Machine-learning estimates, not calculations

At the estimated HSE06 level, a complex of one Pd atom in place of a host Si atom and O on the C sublattice at nearest-neighbour separation in 4H-SiC shows a fixed-charge binding energy for O_C(0) + Pd_Si(-2) → O_C–Pd_Si(-2) of 1.88 eV.